formula	functional	remark	work of adhesion W_ad (at most 2γ_metal) [J/m2]
Bi (0001)/ZrO2 (111) (baddeleyite type) interface	ML-r²SCAN+rVV10	this method failed a lab check	0.351
Pd (111)/Ti-terminated 312 MAX-structured Ti3AlC2 (0001) interface	ML-r²SCAN+rVV10	this method failed a lab check	3.65
La (111)/ThH2-structured Pt2Si (101) interface	ML-r²SCAN+rVV10	this method failed a lab check	1.77
CuAu (101)/rock salt-structured LiF (110) interface	ML-r²SCAN+rVV10	this method failed a lab check	0.52
Ce (111)/Si3N4 (10−10) (α-silicon nitride type) interface	ML-r²SCAN+rVV10	this method failed a lab check	2.89
Ba (110)/bismite-structured Bi2O3 (−101) interface	ML-r²SCAN+rVV10	this method failed a lab check	0.72
Al3Sc (111)/ζ-Fe2N-structured V2C (111) interface	ML-r²SCAN+rVV10	this method failed a lab check	2.89
Zn (0001)/C (001) (diamond type) interface	ML-r²SCAN+rVV10	this method failed a lab check	1.18
Ta(110) on VSi2(11−21) (C40 structure)	ML-r²SCAN+rVV10	this method failed a lab check	4.58
Bi (0001)/Sr-terminated orthorhombic perovskite-structured SrHfO3 (010) interface	ML-r²SCAN+rVV10	this method failed a lab check	0.385
Ga (010)/zircon-structured YPO4 (100) interface	ML-r²SCAN+rVV10	this method failed a lab check	0.60
Na (110)/TiSi2 (111) (C49 type) interface	ML-r²SCAN+rVV10	this method failed a lab check	0.53
Pt(001) on CaF2(110) (fluorite structure)	ML-r²SCAN+rVV10	this method failed a lab check	0.62
CuZn (110)/Mo-terminated A15-structured Mo3Si (110) interface	ML-r²SCAN+rVV10	this method failed a lab check	3.26
TiAl (101)/rock salt-structured ZrC (110) interface	ML-r²SCAN+rVV10	this method failed a lab check	3.98
Na (110)/CrB-structured VB (111) interface	ML-r²SCAN+rVV10	this method failed a lab check	0.53